Surrogate-model predictions

Calculations on Mo substituting for Hf beside Ba substituting for Hf in o-HfO2 [Pca21] with ML-HSE06 (remark: shallow levels aren't counted) yield a transition level above valence band (-4/-5) of 5.55 eV.

Calculations on a nearest-neighbor pair of a missing As atom and F substituting for As in cubic BAs [F-43m] with ML-estimated HSE06 (remark: shallow levels aren't counted) yield a thermodynamic -1/-2 level above the valence band of 1.77 eV.

With ML-estimated hybrid DFT (HSE06), we obtain for Al substituting for Si paired with vanadium at an interstitial site in Si2N2O [Cmc2_1, no. 36] (remark: shallow levels aren't counted) an acceptor ionization energy (0/-) of 5.09 eV.

With ML-predicted HSE06, we obtain for a complex of Be in place of one Si atom and Se replacing a C atom in 3C-SiC (remark: shallow levels aren't counted) a ε(+1/0) above the valence band maximum of 0.2 eV.

With surrogate HSE06, we obtain for the Li_W-Si_W pair in bulk 2H-WS2 (remark: shallow levels aren't counted) a E(0/-1) − E_VBM of 0.25 eV.

With ML-HSE06, we obtain for a complex of Mo at a Ti site and Sb in place of one Ti atom in tetragonal SrTiO3 (remark: shallow levels aren't counted) an energy of the +3/+2 transition above the valence band top of 2.64 eV.

Calculations on substitutional Ag on the Ga site with the Mn interstitial as its nearest neighbour in β-Ga2O3 [C2/m] with estimated HSE06 (remark: shallow levels aren't counted) yield an energy of the 0/-1 transition above the valence band top of 3.54 eV.

With ML-HSE06, we obtain for a Sr atom occupying a Si site beside Sn replacing a Si atom in α-quartz SiO2 [P3221] (remark: shallow levels aren't counted) a position of the +1/0 level above the VBM of 1.1 eV.

Calculations on a Lu atom occupying a Ga site next to a vacant N site in wurtzite GaN with ML-HSE06 (remark: shallow levels aren't counted) yield a +3/+2 ionization level above the VBM of 0.29 eV.

Calculations on In substituting for Zn as a nearest neighbour of a single Ni interstitial in B4 ZnO with estimated HSE06 (remark: shallow levels aren't counted) yield a position of the +2/+1 level above the VBM of 1.65 eV.

With ML-estimated HSE06, we obtain for a complex of Ga substituting for Zn and a single Cu atom replacing Zn at nearest-neighbour separation in cubic ZnSe (remark: shallow levels aren't counted) a +1/0 ionization level above the VBM of 0.24 eV.

With ML-estimated HSE06, we obtain for a single F atom replacing N adjacent to an empty B lattice site in bulk hexagonal BN (remark: shallow levels aren't counted) a thermodynamic 0/-1 level above the valence band of 2.53 eV.

With ML-predicted HSE06, we obtain for fluorine in place of one oxygen atom beside substitutional arsenic on the oxygen sublattice in cubic Y2O3 [Ia-3] (remark: shallow levels aren't counted) a ε(+2/+1) referenced to the valence band edge of 2.15 eV.

Calculations on Al in place of one C atom next to Pd replacing a C atom in cubic diamond (C) with ML-HSE06 (remark: shallow levels aren't counted) yield a ε(0/-1) − E_V of 2.9 eV.

Calculations on a complex of a Ga atom occupying an Al site and Te at an O site in theta-Al2O3 [C2/m] with surrogate HSE06 (remark: shallow levels aren't counted) yield a ε(+3/+2) referenced to the valence band edge of 0.48 eV.

With estimated HSE06, we obtain for the Al_Si substitutional defect and N substituting for Si side by side in zinc-blende SiGe [F-43m] (an ordered alloy) (remark: shallow levels aren't counted) a transition level above valence band (0/-1) of 0.69 eV.

With surrogate HSE06, we obtain for Pd on Si's site next to interstitial O in silicon (remark: shallow levels aren't counted) a thermodynamic charge transition level (+1/0) from the valence band of 0.14 eV.

With surrogate HSE06, we obtain for substitutional tellurium on the oxygen sublattice paired with an oxygen atom at an interstitial site in monoclinic ZrO2 (remark: shallow levels aren't counted) a +4/+2 ionization level above the VBM of 1.32 eV.

Calculations on La on Hf's site next to a vacancy of Hf in HfZrO4 [Pc] (an ordered alloy) with ML-estimated HSE06 (remark: shallow levels aren't counted) yield a transition level above valence band (+1/0) of 0.79 eV.

Calculations on the nearest-neighbour pair of a single Li atom replacing Ga and the C_i defect in zinc-blende GaAs with ML-estimated HSE06 (remark: shallow levels aren't counted) yield a location of ε(+2/+1) above the valence band edge of 0 eV.

With estimated HSE06, we obtain for B on the Be site paired with Ga substituting for O in wurtzite BeO (remark: shallow levels aren't counted) a transition level above valence band (+6/+4) of 0.44 eV.

With ML-estimated HSE06 hybrid DFT, we obtain for nitrogen substituting for phosphorus complexed with the vanadium interstitial in zinc blende InP [F$\bar{4}$3m] (remark: shallow levels aren't counted) a (2+/1+) charge transition level above the VBM of 0.6 eV.